Properties predicted by machine learning for materials that may not exist (not calculations).

ML-DFT-r2SCAN gives the (001) B4Ba9Ga2 surface (P-1) a surface energy of 0.3 J/m².

ML-DFT-r2SCAN predicts that the (100) CaPt3S4 surface (Pm-3n) has a surface energy of 1.0 J/m².